Estimated by a model fitted to DFT

estimated r2SCAN+rVV10 gives I4/mmm Mn2Au(001) on P-62m TaN(11-20) an interface separation energy of 2.95 J/m^2.
estimated r2SCAN+rVV10 gives fcc Au (100) grown on tetragonal Ba4As2O (110) (remark: this method failed a lab check: work of separation) an interface separation energy of 1.34 J/m^2.
estimated r2SCAN+rVV10 gives hexagonal Be (0001) grown on fcc Co (100) an interface separation energy of 4.52 J/m^2.
estimated r2SCAN+rVV10 gives hexagonal Co (10-10) grown on layered LiNbO2 (0001) (remark: this method failed a lab check: work of separation) an interface separation energy of 1.02 J/m^2.
estimated r2SCAN+rVV10 predicts that hexagonal AlB2 (0001) grown on cubic BaF2 (111) (remark: this method failed a lab check: work of separation) has an interface separation energy of 0.64 J/m^2.
estimated r2SCAN+rVV10 gives cubic TiN (100) grown on monoclinic TaSe3 (001) an interface separation energy of 1.01 J/m^2.
estimated r2SCAN+rVV10 predicts that orthorhombic TiGe2 (010) grown on hexagonal Li3P (10-10) (remark: this method failed a lab check: work of separation) has an interface separation energy of 0.87 J/m^2.
estimated r2SCAN+rVV10 gives rhombohedral BaGeF6 (11-20) grown on zircon-type TaBO4 (110) an interface separation energy of 0.42 J/m^2.
estimated r2SCAN+rVV10 predicts that cubic LuPd (100) grown on antifluorite Na2O (111) (remark: this method failed a lab check: work of separation) has an interface separation energy of 1.14 J/m^2.
estimated r2SCAN+rVV10 predicts that bcc Li (110) grown on rhombohedral LiNbO3 (11-20) (remark: this method failed a lab check: work of separation) has an interface separation energy of 1.69 J/m^2.
estimated r2SCAN+rVV10 predicts that AlB2-type YSi2 (10-11) grown on hexagonal AlN (11-20) (remark: this method failed a lab check: work of separation) has an interface separation energy of 1.47 J/m^2.
estimated r2SCAN+rVV10 gives orthorhombic NiGe (011) grown on orthorhombic AlInN2 (010) [wurtzite (10-10)] (remark: this method failed a lab check: work of separation) an interface separation energy of 2.67 J/m^2.
estimated r2SCAN+rVV10 predicts that δ-Ni2Si (001) grown on orthorhombic ThS2 (011) (remark: this method failed a lab check: work of separation) has an interface separation energy of 1.73 J/m^2.
estimated r2SCAN+rVV10 predicts that Pnma GeSe(100) on P63/mmc MnTe(10-12) has an interface separation energy of 0.4 J/m^2.
estimated r2SCAN+rVV10 gives cubic Cu3Au (111) grown on rhombohedral ZnTiO3 (0001) (remark: this method failed a lab check: work of separation) an interface separation energy of 1.1 J/m^2.
estimated r2SCAN+rVV10 predicts that P63/mmc CuS(0001) on Pnma Ru2Si(001) has an interface separation energy of 2.39 J/m^2.
estimated r2SCAN+rVV10 predicts that P63/mmc AuSn(10-11) on F-43m ZnS(110) (remark: this method failed a lab check: work of separation) has an interface separation energy of 0.64 J/m^2.
estimated r2SCAN+rVV10 predicts that cubic LuRh2 (110) grown on rock-salt TbTe (100) has an interface separation energy of 2.19 J/m^2.
estimated r2SCAN+rVV10 gives rutile IrO2 (101) grown on hexagonal Zn (0001) an interface separation energy of 1.93 J/m^2.
estimated r2SCAN+rVV10 predicts that cubic TiC (100) grown on cubic TbNiSb (100) (remark: this method failed a lab check: work of separation) has an interface separation energy of 2.07 J/m^2.
estimated r2SCAN+rVV10 gives rhombohedral As (0001) grown on monoclinic Co2Al9 (101) an interface separation energy of 1.44 J/m^2.
estimated r2SCAN+rVV10 gives R-3m Ti5Al2C3(0001) on P4/mmm FePt(101) an interface separation energy of 4.74 J/m^2.
estimated r2SCAN+rVV10 predicts that cubic Fe (100) grown on TiO2 (100) [P42/mnm] (remark: this method failed a lab check: work of separation) has an interface separation energy of 1.61 J/m^2.
estimated r2SCAN+rVV10 predicts that tetragonal FePt (100) grown on tetragonal TiGa3 (112) has an interface separation energy of 3.91 J/m^2.